K4Hg3Br2Cl10 (space group I4/mmm); ML-r²SCAN+rVV10; effective hole mass for density of states calculations: 3.56 m_e
CsCuUSe$_{3}$ (space group Cmcm); ML-r²SCAN+rVV10; effective hole mass for density of states calculations: 4.2 m_e
Sr$_{3}$In$_{4}$Ag$_{3}$Ge$_{2}$Sb$_{3}$Te$_{17}$ (space group P2$_{1}$); ML-r2SCAN meta-GGA; effective hole mass for density of states calculations: 1.50 m_e
La$_{4}$O$_{5}$I$_{2}$ (space group P2$_{1}$); ML-r2SCAN meta-GGA; effective hole mass for density of states calculations: 5.1 m_e
BiNb7O19 (space group P-6c2); ML-r2SCAN meta-GGA; effective hole mass for density of states calculations: 7.4 m_e
Ag2CaGeSe3S (space group P-3); ML-r2SCAN meta-GGA; effective hole mass for density of states calculations: 1.10 m_e
HgReF$_{6}$ (space group C2/m); ML-r²SCAN+rVV10; effective hole mass for density of states calculations: 9.1 m_e
ZnNi$_{15}$Si$_{8}$O$_{32}$ (space group C2/m); ML-r²SCAN+U; effective hole mass for density of states calculations: 4.6 m_e
Sc$_{2}$Zr$_{2}$O$_{5}$Te$_{2}$ (space group I4/mmm); ML-r²SCAN+rVV10; effective hole mass for density of states calculations: 2.04 m_e
C28H28CuP2O8 (space group P-1); ML-r²SCAN+rVV10; effective hole mass for density of states calculations: 8.6 m_e
BiI3 (space group C2/m); ML-r²SCAN+rVV10; effective hole mass for density of states calculations: 3.83 m_e
NaSmUO$_{5}$ (space group P$\bar{1}$); ML-r2SCAN meta-GGA; effective hole mass for density of states calculations: 4.1 m_e
Hg(ClO$_{3}$)$_{2}$ (space group P2$_{1}$); ML-r²SCAN+rVV10; effective hole mass for density of states calculations: 8.0 m_e
K$_{3}$TaSe$_{3}$S (space group R3m); ML-r²SCAN+rVV10; effective hole mass for density of states calculations: 2.12 m_e
KLa2OsO6 (space group P21/c); ML-r2SCAN meta-GGA; effective hole mass for density of states calculations: 8.4 m_e
Ca$_{3}$Si$_{2}$Sn$_{2}$Sb$_{2}$Se$_{9}$ (space group P6$_{3}$); ML-r²SCAN+rVV10; effective hole mass for density of states calculations: 1.55 m_e
KBaGaTeO$_{6}$ (space group Pm); ML-r2SCAN meta-GGA; effective hole mass for density of states calculations: 4.3 m_e
Sr$_{2}$Li$_{2}$PPb$_{2}$Cl$_{7}$ (space group P2$_{1}$2$_{1}$2$_{1}$); ML-r2SCAN meta-GGA; effective hole mass for density of states calculations: 2.04 m_e
KScTi2O6 (space group C2/c); ML-r2SCAN meta-GGA; effective hole mass for density of states calculations: 7.1 m_e
CaI2·6H2O (space group P321); ML-r²SCAN+rVV10; effective hole mass for density of states calculations: 4.7 m_e
Zn2Sc2O5 (space group R3m); ML-r2SCAN meta-GGA; effective hole mass for density of states calculations: 4.2 m_e
K$_{2}$WF$_{6}$ (space group C2/m); ML-r²SCAN+U; effective hole mass for density of states calculations: 15.6 m_e
NaH (space group Fm$\bar{3}$m); ML-r2SCAN meta-GGA; effective hole mass for density of states calculations: 5.5 m_e
K$_{3}$NaPa$_{2}$Te$_{6}$ (space group C2/m); ML-r²SCAN+rVV10; effective hole mass for density of states calculations: 28.4 m_e
C9H12Br2Ba3S (space group P-1); ML-r²SCAN+rVV10; effective hole mass for density of states calculations: 6.4 m_e
Sc4OsI3O16 (space group Cc); ML-r2SCAN meta-GGA; effective hole mass for density of states calculations: 9.2 m_e
GeGdTeO$_{6}$ (space group Cc); ML-r2SCAN meta-GGA; effective hole mass for density of states calculations: 8.6 m_e
Cs$_{4}$Rb$_{2}$Lu$_{3}$Ga$_{3}$I$_{18}$ (space group Fm$\bar{3}$m); ML-r²SCAN+rVV10; effective hole mass for density of states calculations: 2.36 m_e
RaCa$_{3}$Ti$_{4}$O$_{12}$ (space group R3m); ML-r²SCAN+rVV10; effective hole mass for density of states calculations: 4.1 m_e
ErAlGeO$_{5}$ (space group Pbam); ML-r2SCAN meta-GGA; effective hole mass for density of states calculations: 8.3 m_e
Cs$_{2}$NaInAsP (space group P$\bar{3}$m1); ML-r²SCAN+rVV10; effective hole mass for density of states calculations: 2.93 m_e
FrCaBr$_{3}$ (space group Pm$\bar{3}$m); ML-r²SCAN+rVV10; effective hole mass for density of states calculations: 8.2 m_e